Machine-learning estimates, not calculations

ML-predicted r2SCAN+rVV10 gives body-centered cubic Li (100) on an orthorhombic NiSi (001) substrate a separation work of 2.37 J/m2.
ML-predicted r2SCAN+rVV10 predicts that Pm-3m ThTe(110) on P-421c Pd4Se(110) has a separation work of 3.66 J/m2.
ML-predicted r2SCAN+rVV10 predicts that Pm-3m TmTl(111) on P3112 V6C5(0001) has a separation work of 3.37 J/m2.
ML-predicted r2SCAN+rVV10 gives CsCl-type TiRe (100) on an orthorhombic Cu2ZnSiS4 (110) substrate (remark: this method failed a lab check: work of separation) a separation work of 2.22 J/m2.
ML-predicted r2SCAN+rVV10 gives tetragonal WB (001) on a cubic AgBr (100) substrate (remark: this method failed a lab check: work of separation) a separation work of 1.06 J/m2.
ML-predicted r2SCAN+rVV10 gives cubic Fe (110) on a hexagonal VB2 (10-12) substrate a separation work of 4.44 J/m2.
ML-predicted r2SCAN+rVV10 gives tetragonal Ta2B (001) on a body-centered cubic Nb (111) substrate a separation work of 4.68 J/m2.
ML-predicted r2SCAN+rVV10 gives Cmcm InI(010) on P-31m CdAs2O6(10-10) a separation work of 0.75 J/m2.